Within ML-r²SCAN+U, Rb2Nb6ZrI18 (Pm, monoclinic) is found to have an electron effective mass mn* (density of states) of 5.5 m_e. Ca2MgTiFe2O8 (Pnma, orthorhombic) was studied in ML-r²SCAN+U, where its electron effective mass mn* (density of states) equals 7.3 m_e. Within ML-DFT (r2SCAN), post-perovskite sodium magnesium trifluoride is found to have an electron effective mass mn* (density of states) of 0.56 m_e. Within ML-r²SCAN+rVV10, La2AgGaS5 (Cmc21) is found to have an electron effective mass mn* (density of states) of 0.89 m_e. RbCeZnSe3 (Cmcm, orthorhombic) was studied in ML-r²SCAN+rVV10, where its electron effective mass mn* (density of states) equals 14.0 m_e. Ba(TlF4)Br (Pmn2_1, orthorhombic) was studied in ML-DFT (r2SCAN), where its electron effective mass mn* (density of states) equals 0.60 m_e. Rb2Mn(SO4)F3 (Pbcn, orthorhombic) was studied in ML-r²SCAN+U, where its electron effective mass mn* (density of states) equals 12.6 m_e. TlAlS2 (C2/c, monoclinic) was studied in ML-r²SCAN+rVV10, where its electron effective mass mn* (density of states) equals 0.77 m_e. C22H13BrO3 (I-4m2, tetragonal) was studied in ML-r²SCAN+rVV10, where its electron effective mass mn* (density of states) equals 7.6 m_e. AgGaCr2O8 (P-3m1) was studied in ML-DFT (r2SCAN), where its electron effective mass mn* (density of states) equals 7.8 m_e. Within ML-r²SCAN+rVV10, Ti2Pt(NH3)2(CN)6 (P-3m1) is found to have an electron effective mass mn* (density of states) of 4.8 m_e. ordered K3.5Rb4.5In3.5Ga0.5As (Pm, monoclinic) was studied in ML-r²SCAN+rVV10, where its electron effective mass mn* (density of states) equals 1.07 m_e. Within ML-r²SCAN+rVV10, NaIO3 (sodium iodate) (P2_1, monoclinic) is found to have an electron effective mass mn* (density of states) of 2.28 m_e. Within ML-DFT (r2SCAN), NaSH (sodium sulfhydrate) (Ama2, orthorhombic) is found to have an electron effective mass mn* (density of states) of 0.40 m_e. Within ML-r²SCAN+rVV10, Rb3AsSe4 (Pnma) is found to have an electron effective mass mn* (density of states) of 1.04 m_e. Ba3Sm2Cr2PtO10 (C2/m, monoclinic) was studied in ML-DFT (r2SCAN), where its electron effective mass mn* (density of states) equals 4.8 m_e.